Calculated results with some random noise added

approximate HSE06 hybrid DFT run on bixbyite diindium trioxide, defect pair of N replacing O and Ga replacing In (N_{O}–Ga_{In}) finished: ε(+3/+2) − Ev = 0.9 eV
approximate HSE06 hybrid DFT run on 4H-SiC (space group P63mc), Be on Si's site next to interstitial F (remark: Be_Si–F_i can rearrange into a lower defect) finished: E_bind for neutral defects (energy released on pairing) = 4.65 eV
approximate HSE06 hybrid DFT run on β-Ga2O3 (space group C2/m), In on Ga's site next to Mg on Ga's site finished: ε(0/-1) − Ev = 0.94 eV
approximate HSE06 hybrid DFT run on monoclinic InGaZnO4 (indium gallium zinc oxide) (space group P2/m), defect pair of a vacancy on the In sublattice and Hf replacing In (V_{In}–Hf_{In}), atomically ordered alloy (remark: Hf_In–v_In can rearrange into a lower defect) finished: E_bind for Hf_{In}[+1] + V_{In}[-2] → (Hf_{In}–V_{In})[-1] (energy released on pairing) = 0.56 eV
approximate HSE06 hybrid DFT run on monoclinic HfZrO4 (hafnium zirconate) (space group Pc), defect pair of the H interstitial and Ta replacing Hf (H_{i}–Ta_{Hf}), atomically ordered alloy (remark: some electrons of Ta_Hf–H_i(-5) may be the host's own; Ta_Hf–H_i(-5) may not be converged; some electrons of Ta_Hf–H_i(-6) may be the host's own; Ta_Hf–H_i(-6) may not be converged; the host may rearrange around Ta_Hf–H_i(-6)) finished: ε(-5/-6) − Ev = 5.36 eV
approximate HSE06 hybrid DFT run on wurtzite beryllium monoxide (space group P63mc), defect pair of F replacing O and B replacing Be (F_{O}–B_{Be}) (remark: B_Be–F_O can rearrange into a lower defect) finished: E_bind for B_{Be}[-1] + F_{O}[0] → (B_{Be}–F_{O})[-1] (energy released on pairing) = 2.57 eV
approximate HSE06 hybrid DFT run on hexagonal gallium mononitride, defect pair of the N self-interstitial and Ge replacing Ga (N_{i}–Ge_{Ga}) finished: E_bind for Ge_{Ga}[+1] + N_{i}[+1] → (Ge_{Ga}–N_{i})[+2] (energy released on pairing) = -0.13 eV
approximate r2SCAN meta-GGA run on diamond-cubic carbon, diffusion of the B_{C}-V_{C} complex, q=-1, unpaired electrons: 2 finished: 3D migration barrier = 4 eV
approximate HSE06 hybrid DFT run on beta-trisilicon tetranitride, defect pair of a vacancy on the Si sublattice and O replacing N (V_{Si}–O_{N}) (remark: the host may rearrange around O_N–v_Si(+1); the host may rearrange around O_N–v_Si(0); O_N–v_Si can rearrange into a lower defect) finished: ε(+1/0) − Ev = -0.51 eV
approximate HSE06 hybrid DFT run on zinc-blende indium monophosphide (space group F-43m), defect pair of a vacancy on the In sublattice and Sn replacing In (V_{In}–Sn_{In}) (remark: Sn_In–v_In(+1) can rearrange into a lower defect; Sn_In–v_In(0) can rearrange into a lower defect; Sn_In–v_In can rearrange into a lower defect) finished: Ec − ε(+1/0) = 0.7 eV
approximate HSE06 hybrid DFT run on wurtzite aluminium nitride (space group P63mc), defect pair of Si replacing Al and S replacing N (Si_{Al}–S_{N}) (remark: at or just beyond a band edge in HSE06) finished: ε(0/-2) − Ev = 5.98 eV
approximate HSE06 hybrid DFT run on m-hafnium(IV) oxide, defect pair of the N interstitial and Nb replacing Hf (N_{i}–Nb_{Hf}) (remark: Nb_Hf–N_i(-3) can rearrange into a lower defect; Nb_Hf–N_i can rearrange into a lower defect) finished: ε(-3/-4) − Ev = 4.86 eV
approximate HSE06 hybrid DFT run on zircon-type hafnium(IV) silicate, defect pair of a vacancy on the O sublattice and P replacing Si (V_{O}–P_{Si}) finished: E_bind for neutral defects (energy released on pairing) = 1.91 eV
approximate HSE06 hybrid DFT run on alpha-quartz silicon(IV) oxide (space group P3221), defect pair of the O self-interstitial and C replacing Si (O_{i}–C_{Si}) (remark: the host may rearrange around C_Si–O_i(+2)) finished: ε(+2/+1) − Ev = 0.71 eV
approximate HSE06 hybrid DFT run on corundum (aluminum(III) oxide), defect pair of F replacing O and Cl replacing O (F_{O}–Cl_{O}) finished: E_bind for neutral defects (energy released on pairing) = 1.91 eV
approximate HSE06 hybrid DFT run on elemental silicon-I, defect pair of the Cl interstitial and Bi on a lattice site (Cl_{i}–Bi_{Si}) (remark: Bi_Si–Cl_i(+2) is lower with its parts further apart) finished: E_bind for Fermi energy at the valence band edge (energy released on pairing) = -0.41 eV
approximate HSE06 hybrid DFT run on monoclinic zirconium(IV) oxide (space group P21/c), defect pair of a vacancy on the Zr sublattice and Ta replacing Zr (V_{Zr}–Ta_{Zr}) (remark: the host may rearrange around Ta_Zr–v_Zr(+1); the host may rearrange around v_Zr(0); v_Zr can rearrange into a lower defect) finished: E_bind for Ta_{Zr}[+1] + V_{Zr}[0] → (Ta_{Zr}–V_{Zr})[+1] (energy released on pairing) = 0.03 eV
approximate HSE06 hybrid DFT run on rutile germanium(IV) oxide, defect pair of a vacancy on the O sublattice and a vacancy on the O sublattice (V_{O}–V_{O}) finished: E_bind for neutral defects (energy released on pairing) = 0.88 eV
approximate r2SCAN meta-GGA run on ordered zinc-blende InGaAs2, F interstitial migration, q=-1 (remark: The lowest form's or the saddle's largest moves, in the smaller cell and then in HSE06, add up to over 0.8 Å, so HSE06's value is less sure) finished: E_mig within the (0 0 1) plane = 0.91 eV
approximate HSE06 hybrid DFT run on hexagonal lanthanum sesquioxide (space group P-3m1), defect pair of Sr replacing La and N replacing O (Sr_{La}–N_{O}) (remark: N_O–Sr_La(+6) may not be converged; the host may rearrange around N_O(+7); N_O(+7) may not be converged) finished: E_bind for N_{O}[+7] + Sr_{La}[-1] → (N_{O}–Sr_{La})[+6] (energy released on pairing) = 1.39 eV
approximate HSE06 hybrid DFT run on cubic yttrium sesquioxide, defect pair of a vacancy on the O sublattice and Hf replacing Y (V_{O}–Hf_{Y}) finished: Ec − ε(+2/+1) = 2.07 eV
approximate HSE06 hybrid DFT run on 2H-WS2 (space group P63/mmc), C on S's site next to O on S's site (remark: C_S–O_S(0) has its parts in two layers) finished: E_bind for C_{S}[0] + O_{S}[0] → (C_{S}–O_{S})[0] (energy released on pairing) = -0.22 eV